Estimated by a model fitted to DFT

R-3m KLuS2(10-11) on a R-3m NaInS2(10-14) substrate; ML-r2SCAN+rVV10; work of separation: 0.4 J/m²
I4122 CdAs2(100) on a Pnnm CaCl2(110) substrate; ML-r2SCAN+rVV10; work of separation: 0.3 J/m²